Estimated by a model fitted to DFT

bixbyite Y2O3, I in place of one O atom paired with P replacing an Y atom / ML-HSE06 (remark: shallow levels aren't counted) / transition level above valence band (+1/-1): 4.27 eV
HfZrO4 [Pc], K_Hf-Na_Hf pair, an ordered alloy / ML-predicted HSE06 (remark: shallow levels aren't counted) / (0/-1) level measured from the valence band maximum: 1.21 eV
rutile TiO2, Ag on Ti's site next to Si on Ti's site / estimated HSE06 / binding energy (positive if they attract) (Fermi level at mid-gap): 0.25 eV
wurtzite GaN [P63mc], Li on Ga's site next to interstitial Mn / ML-predicted HSE06 (remark: shallow levels aren't counted) / +2/+1 thermodynamic level (from VBM): 0.39 eV
β-Si3N4, nearest-neighbor pair of a Te_N substitution and a silver atom occupying a silicon site / ML-estimated HSE06 (remark: shallow levels aren't counted) / +1/0 level relative to the VBM: 0.97 eV
wurtzite ZnO, Co_i-Li_i pair / estimated HSE06 (remark: shallow levels aren't counted) / ε(+3/+2) − E_V: 0.8 eV
4H-SiC [P63mc], interstitial Be next to interstitial vanadium (V, which isn't a vacancy) / surrogate HSE06 / E_bind (positive if bound) for (Be(i)–vanadium(i))[-] formed from Be(i)[0] + vanadium(i)[-]: 1.31 eV
bulk 2H-WS2, Ga on S's site next to N on S's site / estimated HSE06 (remark: shallow levels aren't counted) / location of ε(0/-1) above the valence band edge: 0.94 eV
zinc-blende ZnTe, As(i) carrying total charge +3 / estimated HSE06 / migration barrier: 1.12 eV
diamond-cubic Ge [Fd-3m], substitutional F on the Ge sublattice beside a Bi atom occupying a Ge site / surrogate HSE06 / charge-conserving binding energy for Bi_Ge(+1) + F_Ge(0) → Bi_Ge–F_Ge(+1): 1.2 eV
α-quartz SiO2, single Zr atom replacing Si immediately neighbouring As on the O sublattice / estimated HSE06 / binding energy when E_F lies at the valence band's top: 3.29 eV
LaAlO3 [R-3c], interstitial Lu diffusion, rhombohedral, charge +3 / estimated HSE06 / kinetic barrier to long-range diffusion: 2.33 eV